Learned estimates of DFT results for possibly hypothetical materials

| Compound | Space group | Functional | Colour CIELAB (L*) |
|---|---|---|---|
| YPd2Al9 | I4_1/amd | ML-DFT-r2SCAN | 86 |
| LaPd6Au5 | P2_1 | ML-DFT-r2SCAN | 78 |